Formula; Functional; Remark; Formation energy [eV/atom]
non-crystalline B0.5Si0.39Al0.11O1.695; ML-r2SCAN+rVV10; a learned potential made the glass; -2.77
amorphous Al57P32Hf11 oxynitride with 20% N; ML-r2SCAN+rVV10; a learned potential made the glass; -2.66
non-crystalline Hf0.59Ca0.25Ti0.16O1.75; ML-r2SCAN+rVV10; a learned potential made the glass; -3.61
amorphous Ta80Zr16N4; ML-r2SCAN; a learned potential made the glass; 0.09